ML-r²SCAN+U gives Fe3O5F (C2/m) a spin polarization P of the electric current of 80 %. ML-DFT (r2SCAN) gives Cr4CuZnS8 (F-43m) a spin polarization P of the electric current of 87 %. ML-DFT (r2SCAN) predicts that Pt2IrNi9 (P4/mmm) has a spin polarization P of the electric current of 37 %. ML-DFT (r2SCAN) gives SnHf3Pu2S10 (Cmcm) a spin polarization P of the electric current of 92 %. ML-DFT (r2SCAN) predicts that PbCo2Sc2 (Immm) has a spin polarization P of the electric current of 42 %. ML-DFT (r2SCAN) gives PtNi6GaMn2 (Amm2) a spin polarization P of the electric current of 69 %. ML-r²SCAN+U predicts that Al3Mn21Sb3O49 (P2_1/m) has a spin polarization P of the electric current of 99 %. ML-DFT (r2SCAN) predicts that Ba2SrMg3Zn3Cu3 (R3m) has a spin polarization P of the electric current of -1 %. ML-DFT (r2SCAN) predicts that LiAl14Cr (P4/mmm) has a spin polarization P of the electric current of -4 %. ML-r²SCAN+U predicts that W2CuF4 (Fd-3m) has a spin polarization P of the electric current of -50 %. ML-DFT (r2SCAN) predicts that Ag3Cu3S8 (Fd-3m) has a spin polarization P of the electric current of 8 %. ML-DFT (r2SCAN) gives Ca2Zn7Ni7Ag10 (Amm2) a spin polarization P of the electric current of 25 %. ML-DFT (r2SCAN) predicts that Pd42IrNi2Mg3 (I4/mcm) has a spin polarization P of the electric current of 23 %. ML-DFT (r2SCAN) predicts that GaRhReTa (R3m) has a spin polarization P of the electric current of 20 %. ML-DFT (r2SCAN) gives Au4RuPd7Sn4Sr3 (C2/m) a spin polarization P of the electric current of 13 %. ML-r²SCAN+U predicts that Cr2LaBaO8 (R3m) has a spin polarization P of the electric current of 100 %. ML-DFT (r2SCAN) predicts that CuMnZr2 (Fm-3m) has a spin polarization P of the electric current of 24 %. ML-DFT (r2SCAN) gives SnNi6Si (P4/mmm) a spin polarization P of the electric current of 13 %. ML-DFT (r2SCAN) gives ZnRh2Ni (P4/mmm) a spin polarization P of the electric current of 22 %. ML-DFT (r2SCAN) gives WFe5Si2 (Pnnm) a spin polarization P of the electric current of 31 %. ML-DFT (r2SCAN) predicts that CrAg2Si (I4/mmm) has a spin polarization P of the electric current of 16 %. ML-r²SCAN+rVV10 gives Nd8Ir3S4As (R-3m) (remark: 4f moments left out) a spin polarization P of the electric current of -1 %. ML-DFT (r2SCAN) gives Mn3Cu3Se8 (R-3m) a spin polarization P of the electric current of 57 %. ML-DFT (r2SCAN) gives Mn3TiP2C2 (P3m1) a spin polarization P of the electric current of -5 %.